Neural-network predictions for real and hypothetical materials (not calculations):

Calculations on InSe(0001) (space group P-6m2) (from the bulk band edges) with ML-HSE yield an ionization potential of 5.70 eV.
With ML-HSE, we obtain for Rb2MnF5(100) (space group Pnma) (from the bulk band edges) an ionization potential of 6.37 eV.
Calculations on Ba2HoSbO6(100) (space group Fm-3m) (from the bulk band edges) with ML-HSE (remark: 4f levels left out) yield an ionization potential of 5.65 eV.
Calculations on CaS2O3·6H2O(012) (space group P-1) (from the bulk band edges) with ML-HSE yield an ionization potential of 6.78 eV.
With ML-r²SCAN, we obtain for the (101) surface of Na2VO2(PO4) (space group C2/m) (from the bulk band edges) an ionization potential of 7.31 eV.
With ML-r²SCAN, we obtain for TmBi2O4Cl(110) (space group P4/mmm) (from the bulk band edges) (remark: 4f levels left out) an ionization potential of 5.95 eV.
With ML-HSE, we obtain for Sr3Ca2TiNb3O16(10-1) (space group P1) (from the bulk band edges) an ionization potential of 6.61 eV.
Calculations on FeInGaF6(101) (space group C2) (from the bulk band edges) with ML-HSE yield an ionization potential of 5.92 eV.
With ML-HSE, we obtain for LuInO3(41-50) (space group P6_3cm) (from the bulk band edges) an ionization potential of 6.69 eV.
Calculations on CsMgBi(201) (space group P2_13) (from the bulk band edges) with ML-HSE yield an ionization potential of 3.25 eV.
Calculations on the (11-21) surface of MgBeTe2 (space group P3m1) (from the bulk band edges) with ML-r²SCAN yield an ionization potential of 5.59 eV.
Calculations on TiTaN3(010) (space group C2/m) (from the bulk band edges) with ML-HSE yield an ionization potential of 5.73 eV.